According to ML-hybrid DFT (HSE06), K₅TiCl₈ (Cmmm, #65) has an estimated band gap E_g of 2.92 eV.